Surrogate-model predictions

monoclinic HfO2 (P21/c), single Li atom replacing Hf directly beside Mg on the Hf sublattice | ML-predicted HSE06 | binding energy of the pair in charge state 0: 1.12 eV
GaP (F-43m), Ni atom at an interstitial site in charge state +2, zinc-blende | ML-r2SCAN | activation energy for migration: 0.87 eV
C-type Y2O3, substitutional Hf on the Y site and interstitial Na side by side | estimated HSE06 | binding energy associated with Hf_Y(-1) + Na_i(0) → Hf_Y–Na_i(-1): 0.36 eV
fluorite CaF2, Cr_i interstitial beside Ta substituting for Ca | ML-estimated HSE06 | defect-pair binding energy for Ta_Ca(+1) + Cr_i(0) → Ta_Ca–Cr_i(+1): 1.06 eV
hexagonal La2O3 (P-3m1), complex of the Li interstitial and the O interstitial at nearest-neighbour separation | ML-predicted HSE06 (remark: shallow levels aren't counted) | transition level for +2/+1 relative to the VBM: 0.42 eV
4H-SiC, interstitial cobalt beside chlorine in place of one silicon atom | ML-estimated HSE06 | binding energy (positive if they attract) (Cl_Si(+2) + Co_i(+1) → Cl_Si–Co_i(+3)): -0.41 eV
Al2O3 (R-3c), W_int in charge state +1, corundum | ML-predicted HSE06 | migration barrier: 2.84 eV
diamond cubic Si (Fd-3m), Au_Si-Cl_i pair | ML-HSE06 (remark: shallow levels aren't counted) | +2/+1 ionization level above the VBM: 0.01 eV
tetragonal rutile SnO2, La at a site normally held by Sn paired with Ag on the Sn sublattice at nearest-neighbour distance | estimated HSE06 (remark: shallow levels aren't counted) | transition level below conduction band (-3/-4): 0.23 eV
rock-salt MgO, complex of Na in place of one Mg atom and a F_i interstitial | estimated HSE06 | binding energy (positive if they attract) (Na_Mg(-1) + F_i(+1) → Na_Mg–F_i(0)): 1.08 eV
wurtzite GaN, Al on Ga's site next to W on Ga's site | estimated HSE06 (remark: shallow levels aren't counted) | transition level for +1/0 relative to the VBM: 2.9 eV
zinc-blende InP, Ca on In's site next to Sn on In's site | ML-HSE06 | E_B (neutral): 1.65 eV
diamond-cubic Ge (Fd-3m), substitutional F on the Ge sublattice beside a Bi atom occupying a Ge site | ML-HSE06 | binding energy of the complex formed via Bi_Ge(+1) + F_Ge(+1) → Bi_Ge–F_Ge(+2): 0.96 eV
zinc-blende GaSb, Mn interstitial as a nearest neighbour of one Al atom in place of a host Ga atom | estimated HSE06 | energy gain upon Al_Ga(0) + Mn_i(+2) → Al_Ga–Mn_i(+2): 0.08 eV
InGaZnO4 (P2/m), nearest-neighbor pair of a V_In vacancy and the Ga vacancy, an ordered alloy | surrogate HSE06 | binding energy of the complex formed via v_Ga(0) + v_In(-2) → v_Ga–v_In(-2): 0.83 eV
h-BN (P63/mmc), interstitial Ni paired with I on the N sublattice at nearest-neighbour distance | ML-predicted HSE06 (remark: shallow levels aren't counted) | transition level above valence band (+3/+2): 0.47 eV
ZnO (P63mc), interstitial N diffusion, wurtzite, charge -1 | ML-r2SCAN | rate-limiting migration barrier: 1.56 eV
monoclinic ZrO2, one C atom in place of a host Zr atom and one W atom in place of a host Zr atom on neighbouring sites | surrogate HSE06 (remark: shallow levels aren't counted) | transition level below conduction band (-1/-2): 1.1 eV
SiGe, ordered as zinc blende (the real alloy is random), C substituting for Ge and one Cr atom in an interstitial position side by side | estimated HSE06 | energy released by the reaction C_Ge(0) + Cr_i(+1) → C_Ge–Cr_i(+1): 0.2 eV
Ga2O3 (C2/m), +2 state of Cd interstitial, β-phase | surrogate r2SCAN | migration barrier: 0.6 eV
cuprite Cu2O, first-neighbour pair formed by the Hf_Cu substitutional defect and Mo occupying one Cu site | ML-HSE06 (remark: shallow levels aren't counted) | +2/+1 level below the conduction band minimum: 1.11 eV
α-quartz SiO2, complex of substitutional Sb on the Si sublattice and the Si vacancy | ML-predicted HSE06 | energy released by the reaction Sb_Si(+1) + v_Si(0) → Sb_Si–v_Si(+1): 1.52 eV
cubic diamond (C), Co occupying one C site adjacent to C at an interstitial site | ML-estimated HSE06 | binding energy (positive if they attract) (Co_C(-1) + C_i(0) → Co_C–C_i(-1)): 4.01 eV
wurtzite AlN (P63mc), Re at a site normally held by Al next to substitutional B on the Al site | estimated HSE06 | fixed-charge binding energy (q = 0): 0.33 eV